Within ML-r²SCAN, intermetallic Mn₂Cr₃CdGa₃ [Immm, no. 71] is found to have a B0 of 86 GPa.

intermetallic Hf₂MoPt [P4/mmm, no. 123] was studied in ML-r2SCAN+rVV10, where its B0 equals 188 GPa.

Within ML-r²SCAN, OAgZn₂ [P4/mmm, no. 123] is found to have a B0 of 118 GPa.

nickel zirconium telluride (Ni₂ZrTe₃) [P2₁/m, no. 11] was studied in ML-r²SCAN, where its B0 equals 24.7 GPa.